Q: What does ML-r2SCAN+rVV10 give for BaBe2(PO4)2 (space group P-3, No. 147) (at 300 K)?
A: The isochoric heat capacity is 2.10 MJ/(m³ K).